Ba2MnB6O12 (R-3) by ML-hybrid DFT (HSE06) => electronic part of the relative permittivity (ε<sub>el</sub>) 2.76
Bi<sub>3</sub>AlMo<sub>2</sub>O<sub>12</sub> (C2/c) by ML-r2SCAN and HSE06 => electronic part of the relative permittivity (ε<sub>el</sub>) 4.70
LiBiO2(VO4)·4H2O (P4/n) by ML-r2SCAN and r2SCAN+rVV10 => electronic part of the relative permittivity (ε<sub>el</sub>) 3.15
Ca<sub>4</sub>Zn<sub>7</sub>CoF<sub>24</sub> (Pc) by ML-DFT (r2SCAN) => clamped-ion permittivity ε<sub>∞</sub> computed with the r2SCAN functional 2.38
Ga2S3 (Cm) by ML-r2SCAN and r2SCAN+rVV10 => electronic part of the relative permittivity (ε<sub>el</sub>) 5.37
NaMnBiO4 (P4122) by ML-DFT (r2SCAN) => clamped-ion permittivity ε<sub>∞</sub> computed with the r2SCAN functional 5.70
Rb2NaTlAt6 (Fm-3m) by ML-hybrid DFT (HSE06) => electronic part of the relative permittivity (ε<sub>el</sub>) 5.24
Al<sub>6</sub>Ga<sub>2</sub>PbS<sub>13</sub> (Pna2<sub>1</sub>) by ML-DFT (r2SCAN) => electronic part of the relative permittivity (ε<sub>el</sub>) 4.96
Zn5TeSe4 (I-4m2) by ML-DFT (r2SCAN) => electronic part of the relative permittivity (ε<sub>el</sub>) 6.70
Rb<sub>2</sub>Ta<sub>3</sub>Ti<sub>3</sub>V<sub>5</sub>O<sub>24</sub> (P4bm) by ML-DFT (r2SCAN) => electronic part of the relative permittivity (ε<sub>el</sub>) 5.08
calcium metasilicate (CaSiO<sub>3</sub>) (R-3) by ML-DFT (r2SCAN) => clamped-ion permittivity ε<sub>∞</sub> computed with the r2SCAN functional 3.20
BaLi<sub>5</sub>Zr<sub>3</sub>BiN<sub>2</sub>O<sub>5</sub> (Pmmn) by ML-hybrid DFT (HSE06) => electronic part of the relative permittivity (ε<sub>el</sub>) 6.92
Al<sub>2</sub>V<sub>2</sub>O<sub>7</sub> (C2/c) by ML-r2SCAN+U and HSE06 => electronic part of the relative permittivity (ε<sub>el</sub>) 3.85
Zn<sub>2</sub>YWO<sub>6</sub> (C2/m) by ML-r2SCAN+U and HSE06 => electronic part of the relative permittivity (ε<sub>el</sub>) 4.55
FrRb<sub>3</sub>Au<sub>4</sub> (R-3m) by ML-DFT (r2SCAN) => electronic part of the relative permittivity (ε<sub>el</sub>) 5.70
La2Ti2O5Se2 (C2/m) by ML-DFT (r2SCAN) => clamped-ion permittivity ε<sub>∞</sub> computed with the r2SCAN functional 6.71
copper oxyselenite (Cu<sub>2</sub>O(SeO<sub>3</sub>)) (C2/m) by ML-r2SCAN+U and HSE06 => electronic part of the relative permittivity (ε<sub>el</sub>) 4.08
AgCuSb<sub>2</sub>Se<sub>4</sub> (P2<sub>1</sub>/c) by ML-DFT (r2SCAN) => clamped-ion permittivity ε<sub>∞</sub> computed with the r2SCAN functional 14.6
Cu<sub>3</sub>ScS<sub>3</sub> (R-3) by ML-DFT (r2SCAN) => clamped-ion permittivity ε<sub>∞</sub> computed with the r2SCAN functional 10.5
GaMgSnSi<sub>2</sub>N<sub>5</sub> (P2<sub>1</sub>) by ML-DFT (r2SCAN) => electronic part of the relative permittivity (ε<sub>el</sub>) 5.38
CaY<sub>4</sub>O<sub>8</sub> (Cm) by ML-hybrid DFT (HSE06) => electronic part of the relative permittivity (ε<sub>el</sub>) 3.54
LiAl<sub>2</sub>PO<sub>2</sub> (I-4m2) by ML-DFT (r2SCAN) => clamped-ion permittivity ε<sub>∞</sub> computed with the r2SCAN functional 4.03
In<sub>3</sub>Ga<sub>4</sub>P<sub>11</sub> (I2<sub>1</sub>3) by ML-DFT (r2SCAN) => clamped-ion permittivity ε<sub>∞</sub> computed with the r2SCAN functional 13.0
Si2Sn11Se2S13 (Cc) by ML-r2SCAN and r2SCAN+rVV10 => electronic part of the relative permittivity (ε<sub>el</sub>) 9.7